Surrogate-model predictions

formula & case & method & result \\
\hline
hexagonal La2O3 & F_O-Cu_i complex & ML-predicted HSE06 & binding energy in the neutral charge state 1.12 eV \\
Hf0.5Zr0.5O2 in hafnia's polar orthorhombic form, with Hf and Zr in alternate (001) planes & first-neighbour pair formed by Y occupying one Hf site and an interstitial O atom & ML-estimated HSE06 & binding energy, neutral complex from neutral partners 0.72 eV \\